Neural-network predictions for real and hypothetical materials (not calculations)

Calculations on the oxygen vacancy (V_O) in bismuth copper zirconium oxide (Bi₂CuZrO₆) in R3 (in the growth limit that most favours this defect) with ML-r2SCAN with HSE06 band edges (remark: further charges may be stable) yield a defect formation enthalpy with the Fermi energy at midgap of 0.9 eV.